Machine-learning estimates, not calculations

film of hexagonal Tl(10-11) on cubic Ca(111) by ML-predicted r2SCAN+rVV10 -> work of separation (WoS) 1.37 J/m²
Im-3m W(111) on F-43m ZnTe(111)A by ML-predicted r2SCAN+rVV10 (remark: this method failed a lab check: work of separation) -> work of separation (WoS) 2.17 J/m²